AlTeOx glass (Al:Te = 54:46) | ML-r²SCAN with HSE06's shift (remark: a learned potential made the glass; this method failed a lab check) | predicted Tauc gap 3.94 eV
Be3CdCo8S16 (space group Fdd2) | ML-r²SCAN+rVV10 | static dielectric constant 13.9
NbRh/InGaAs2(110) metal-semiconductor junction | ML-DFT (r2SCAN) | interface energy 0.55 J/m²
LiRbMnF6 (space group P312) | ML-DFT (r2SCAN) | mean electron effective mass 22.2 electron masses
Ce2Y4PtS8 (space group R-3) | ML-DFT (r2SCAN) | bulk modulus 65 GPa
Ba3Y2Sc6Se3O21 (space group P63/m) | ML-DFT (r2SCAN) | mean lattice thermal conductivity with one isotope of each element at 300 K by the Boltzmann equation in r2SCAN 2.28 W/(m K)
Ca3GaSi3 (space group Imm2) | ML-DFT (r2SCAN) | shear modulus 42.1 GPa
InCu7Zn4 (space group P-1) | ML-DFT (r2SCAN) | plasma frequency 7.27 eV
amorphous Sb24Ge30S46 | ML-DFT (r2SCAN) (remark: a learned potential made the glass) | static dielectric constant 19.3
CsK2InCl4 (space group P-1) | ML-r²SCAN+rVV10 (remark: without LO-TO splitting) | highest zone-center phonon frequency 200 cm⁻¹
monolayer WSi2N4 on Mo(110) | ML-r²SCAN+rVV10 | unrelaxed work of separation 0.88 J/m²
CaZr2PN5 (space group P-1) | ML-DFT (r2SCAN) | formation energy -1.49 eV per atom